ML-r2SCAN predicts that Y3Zn4Cu8Ag2Se4 [Pm, No. 6] has an average sound speed v_avg of 2.25 km s⁻¹.
ML-r2SCAN gives Ti6InSn [Pm-3] a c_V(298 K) of 0.360 J/g·K.